Values estimated by a neural network (not simulated directly).

When Ag2Ta2O7 (space group Pban) is calculated with ML-r2SCAN meta-GGA, the ΔHf is -2.0 eV/atom. When Ag2GeBrCl3 (space group P63cm) is calculated with ML-r2SCAN+rVV10, the ΔHf is -0.7 eV/atom. When La8Be7AlGe4Si4 (space group P63mc) is calculated with ML-r2SCAN meta-GGA, the ΔHf is -0.7 eV/atom. We ran ML-r2SCANh on LaVO4 (space group I41/a) and found that its ΔHf is -3.3 eV/atom. When Hf2NbO2N3 (space group Cmcm) is calculated with ML-HSE06 hybrid DFT, the ΔHf is -2.2 eV/atom. When Nb3CTe3 (space group P21/m) is calculated with ML-r2SCAN meta-GGA, the ΔHf is -0.6 eV/atom. We ran ML-r2SCAN meta-GGA on MnFeRhGe (space group Pmn21) and found that its ΔHf is -0.3 eV/atom. When Sr2Ir2AuPd3 (space group Cm) is calculated with ML-r2SCAN meta-GGA, the ΔHf is -0.4 eV/atom.